ML-r²SCAN with HSE06's shift predicts that amorphous Al47Si31Zr22 oxide (remark: a learned potential made the glass; this method failed a lab check) has a predicted Tauc gap of 5.64 eV.

ML-r²SCAN with HSE06's shift gives amorphous Si42Ge29Te29 (remark: a learned potential made the glass; this method failed a lab check) a predicted Tauc gap of 0.69 eV.

ML-r²SCAN with HSE06's shift predicts that Si0.8Mg0.2O1.423N0.251 glass (remark: a learned potential made the glass; this method failed a lab check) has a predicted Tauc gap of 5.92 eV.

ML-r²SCAN with HSE06's shift predicts that Si0.96Y0.04O1.032N0.632 glass (remark: a learned potential made the glass; this method failed a lab check) has a predicted Tauc gap of 5.12 eV.

ML-r²SCAN with HSE06's shift predicts that Si0.81La0.14Al0.05O1.075N0.554 glass (remark: a learned potential made the glass; this method failed a lab check) has a predicted Tauc gap of 5.19 eV.

ML-r²SCAN with HSE06's shift predicts that 30.8Al2O3-19.5La2O3-31.6HfO2-18SiO2 glass (mol%) (remark: a learned potential made the glass; this method failed a lab check) has a predicted Tauc gap of 5.99 eV.

ML-r²SCAN with HSE06's shift gives Bi4P5Se62Te29 glass (remark: a learned potential made the glass; this method failed a lab check) a predicted Tauc gap of 0.92 eV.

ML-r²SCAN with HSE06's shift predicts that 80.2TiO2-19.8Y2O3 glass (mol%) (remark: a learned potential made the glass; this method failed a lab check) has a predicted Tauc gap of 4.24 eV.

ML-r²SCAN with HSE06's shift gives Hg11S89 glass (remark: a learned potential made the glass; this method failed a lab check) a predicted Tauc gap of 1.90 eV.

ML-r²SCAN with HSE06's shift gives amorphous Hf57Si30Al13 oxynitride with 6% N (remark: a learned potential made the glass; this method failed a lab check) a predicted Tauc gap of 5.10 eV.

ML-r²SCAN with HSE06's shift predicts that 32.5Bi2O3-53WO3-14.6TeO2 glass (mol%) (remark: a learned potential made the glass; this method failed a lab check) has a predicted Tauc gap of 3.71 eV.

ML-r²SCAN with HSE06's shift gives Ge10Se25Sb59S6 glass (remark: a learned potential made the glass; this method failed a lab check) a predicted Tauc gap of 0.39 eV.

ML-r²SCAN with HSE06's shift predicts that Al0.35B0.35Si0.3O0.86N0.527 glass (remark: a learned potential made the glass; this method failed a lab check) has a predicted Tauc gap of 5.26 eV.

ML-r²SCAN with HSE06's shift gives 51SiO2-27ZrO2-22TiO2 glass (mol%) (remark: a learned potential made the glass; this method failed a lab check) a predicted Tauc gap of 4.61 eV.

ML-r²SCAN with HSE06's shift gives 40.8Ta2O5-42.3ZrO2-16.9TiO2 glass (mol%) (remark: a learned potential made the glass; this method failed a lab check) a predicted Tauc gap of 4.52 eV.

ML-r²SCAN with HSE06's shift predicts that 21.2Al2O3-32.7HfO2-25.5SrO-20.6SiO2 glass (mol%) (remark: a learned potential made the glass; this method failed a lab check) has a predicted Tauc gap of 5.90 eV.

ML-r²SCAN with HSE06's shift gives amorphous Ge15Sn26As32Se27 (remark: a learned potential made the glass; this method failed a lab check) a predicted Tauc gap of 0.46 eV.

ML-r²SCAN with HSE06's shift gives 77SnO2-11ZnO-12HfO2 glass (mol%) (remark: a learned potential made the glass; this method failed a lab check) a predicted Tauc gap of 2.54 eV.

ML-r²SCAN with HSE06's shift gives Sb17Ge62Nb21 glass (remark: a learned potential made the glass; this method failed a lab check) a predicted Tauc gap of 1.04 eV.

ML-r²SCAN with HSE06's shift gives amorphous Sb39Te38Se23 (remark: a learned potential made the glass; this method failed a lab check) a predicted Tauc gap of 0.84 eV.

ML-r²SCAN with HSE06's shift predicts that 38ZnO-36SnO2-26MgO glass (mol%) (remark: a learned potential made the glass; this method failed a lab check) has a predicted Tauc gap of 2.56 eV.

ML-r²SCAN with HSE06's shift gives 68.1ZrO2-23.8TiO2-8.1Y2O3 glass (mol%) (remark: a learned potential made the glass; this method failed a lab check) a predicted Tauc gap of 4.45 eV.

ML-r²SCAN with HSE06's shift gives amorphous Hf78Sr22 oxide (remark: a learned potential made the glass; this method failed a lab check) a predicted Tauc gap of 5.54 eV.

ML-r²SCAN with HSE06's shift predicts that Sb13Ge14Se59Te14 glass (remark: a learned potential made the glass; this method failed a lab check) has a predicted Tauc gap of 1.32 eV.